# Learned estimates of DFT results for known or invented materials

Formula & Symmetry & Method & Maximum integrated spin magnetization within an atomic sphere [Bohr magnetons] \\
\hline
triclinic Sr$_{8}$YV$_{3}$O$_{16}$ & No. 2 & ML-r2SCAN+U & 0.75 \\
Cu2NiPbS4 & C2 & ML-r2SCAN meta-GGA & 1.15 \\
monoclinic Zn$_{2}$Ru$_{3}$O$_{8}$ & No. 12 & ML-r2SCAN+U & 1.15 \\
monoclinic TaVS$_{4}$ & No. 8 & ML-r2SCAN meta-GGA & 1.27 \\